These calculated values have been blurred a little, so none is exact.

For reference, the approximate r²SCAN migration barrier (in all three dimensions) for vacancy-mediated vanadium diffusion on the cobalt sublattice in fluorite-type CoSi2 (remark: The search reached its limit of time before it had tried every likely hop, so a lower path is likelier than usual) is 3.3 eV.
The migration barrier (in all three dimensions) obtained with approximate HSE06 for migration of the Hf_Y–Va_Y pair in bixbyite Y2O3 (2- charge state) is 3.42 eV.
The approximate r²SCAN functional places the migration barrier (within the (0 0 1) plane) for C migration by the interstitial mechanism in LaAlO3 (R-3c, rhombohedral, charge +4) at about 2.0 eV.
Question: For migration of the cobalt interstitial in monoclinic HfO2 (2+ charge state, unpaired electrons: 1) (remark: If the spin changes on the way, to 3 unpaired electrons, the barrier in r2SCAN could be as low as 3.10 eV; If the spin changes on the way, to 3 unpaired electrons, the barrier in HSE06 could be as low as 2.89 eV), what is the migration barrier (along [1 0 1]) in approximate r²SCAN? Answer: about 3.57 eV.
Density functional theory with approximate r²SCAN puts the migration barrier (within the (0 0 1) plane) for migration of the gold interstitial in bulk 2H-WS2 (1+ charge state) (remark: r2SCAN's barrier changed by -0.10 eV from the smaller supercell to the larger, so it may not be converged in the cell's size) at about 0.08 eV.
